Formula	Symmetry	Theory	Remark	Top optical phonon [cm-1]
rubidium gadolinium selenide (RbGdSe2)	No. 166	ML-r²SCAN+rVV10	without LO-TO splitting	177
Ba9Hf3V6Ag4S32	P21	ML-DFT (r2SCAN)	without LO-TO splitting	501
Li2NbSnGeO7	No. 15	ML-DFT (r2SCAN)	without LO-TO splitting	781
RaSr11Al4S16F4	No. 89	ML-DFT (r2SCAN)	without LO-TO splitting	535
Ca3In2Fe4	C2/m	ML-r²SCAN+rVV10	without LO-TO splitting	260
ZnGa2Te2Se2	P1	ML-r²SCAN+rVV10	without LO-TO splitting	241
dittmarite-type NH4NiPO4·H2O	-	ML-r²SCAN+U	without LO-TO splitting	3632
strontium magnesium cadmium phosphide (SrMgCdP2)	No. 2	ML-DFT (r2SCAN)	without LO-TO splitting	334
tantalum boride (TaB2)	No. 191	ML-DFT (r2SCAN)	without LO-TO splitting	797
SrBiO2Br	No. 63	ML-DFT (r2SCAN)	without LO-TO splitting	557
strontium gallium aluminum oxide (Sr2GaAlO5)	No. 46	ML-DFT (r2SCAN)	without LO-TO splitting	823
K3Nb8O10F4	No. 99	ML-DFT (r2SCAN)	without LO-TO splitting	709
orthorhombic CaTa2O6	-	ML-DFT (r2SCAN)	without LO-TO splitting	914
barium vanadium sulfide (BaVS3)	No. 9	ML-DFT (r2SCAN)	without LO-TO splitting	481
nickel cobalt tantalum oxide (Ni7CoTa16O48)	No. 12	ML-r²SCAN+U	without LO-TO splitting	909
PClF4	No. 63	ML-DFT (r2SCAN)	without LO-TO splitting	1020